To the reader: each result here is what a machine-learned model estimates the named functional would give, not a calculation or measurement. Some random noise has been added.

With surrogate r²SCAN, the segregation energy for the Mo interstitial sitting between the EuSi₂ film and the Si(110) surface (remark: an idealized interface) is -2.8 eV.
Within the surrogate r2SCAN+rVV10 approximation, the work of separation (relaxed, with the impurity staying on whichever surface gives the lower energy) for the interface between Tl(0001) and ZrC(001) containing 13.2 atoms of Cl per square nanometre (remark: this method has passed no lab check, and failed one on pairs that react) takes the value 0.8 J/m2.
As for the F_O-Ca_La complex in rhombohedral AlLaO3, the complex binding energy (positive if bound) for neutral defects with surrogate HSE comes out at 4.52 eV.
For the Al_i defect at the Si(001) face beneath a layer of WGe₂ (MoSi2 type) (remark: an idealized interface), the dopant segregation energy (best interface site relative to the semiconductor interior, negative if the interface is preferred) at the surrogate r²SCAN level of theory is -2.37 eV.
The surrogate r²SCAN value of the segregation energy (negative when the best interface site is more stable than a site inside the semiconductor) for the Zn/Si(001) heterointerface hosting interstitial O (remark: an idealized interface) is -0.8 eV.
Next is one Li atom in an interstitial position at the interface of ZrVSi on Si(110) (remark: an idealized interface), where surrogate r²SCAN puts the segregation energy (dopant energy at the best interface site minus that inside the semiconductor) at -0.4 eV.
The surrogate r²SCAN functional places the interface segregation energy (referenced to the dopant inside the semiconductor, negative if the best interface site attracts it) for Er on Si(001) with Zn at a site normally held by Si at the interface (remark: an idealized interface) at -2.2 eV.
For the relaxed separation work (lower of the values for leaving the impurity on the film or on the substrate) for the AgMg(110)/IrO₂(100) stack with 1 ML of B between the layers (remark: this method has passed no lab check, and failed one on pairs that react), the surrogate r2SCAN+rVV10 value is 2.80 J/m2.
The surrogate HSE prediction for the pairing energy (> 0 is attractive) for neutral pair from neutral constituents of a Sr–Na defect pair ($\mathrm{Sr_{Si}}$–$\mathrm{Na_{Ge}}$) in zincblende SiGe (F-43m, #216, compositionally ordered alloy) is about 2.9 eV.
Modelling the niobium–arsenic complex (NbSi–AsGe) in zinc-blende Si0.5Ge0.5 (an ordered alloy) with surrogate HSE, one finds that the binding energy Eb (> 0 is attractive) for neutral defects is 0.82 eV.
Surrogate r²SCAN interface segregation energy (lowest-energy interface site minus semiconductor bulk site) for Bi on a host lattice site where VRh meets Si(001) (remark: an idealized interface): -1.0 eV.
The surrogate r²SCAN prediction for the work of separation (relaxed, with the impurity staying on whichever surface gives the lower energy) of Sn(100) deposited over 12.2 N atoms per square nanometre on V-terminated V₂AlC(0001) (remark: not checked against measurements) is 1.1 J/m2.
The table lists the surrogate r²SCAN relaxed separation work for the TiN(001)-on-OsO₂(110) interface carrying S at an areal density of 7.5 nm^-2 (remark: not checked against measurements) as about 1.0 J/m2.
With surrogate HSE, the pairing energy (neutral pair from neutral constituents, isolated defects minus complex) for a titanium–arsenic defect pair (TiW–AsSe) in 2H-tungsten diselenide is 0.4 eV.
The segregation energy per dopant atom that surrogate r²SCAN assigns to one Fe atom in an interstitial position where a-Hf₀.₅Zr₀.₅O₁.₄₅N₀.₃₆ meets Si(001) (remark: an idealized interface; a learned potential made the glass) is -0.51 eV.
Estimated minimum segregation energy (interface minus semiconductor interior, at the most favourable site) for interstitial vanadium at an interface site in the Er/Si(001) stack (remark: an idealized interface) (surrogate r²SCAN): -2.1 eV.
Question: For the P-on-Si substitution located at the Si(111)/TiC (rock salt) boundary (remark: an idealized interface), what is the best-site segregation energy (interface minus semiconductor interior) in surrogate r²SCAN? Answer: about -1.22 eV.
When a single Ti interstitial at the interface of Si(110) with an overlayer of Ni₂Ge (Co2Si type) (remark: an idealized interface) is treated with surrogate r²SCAN, the segregation energy per dopant atom is -1.9 eV.
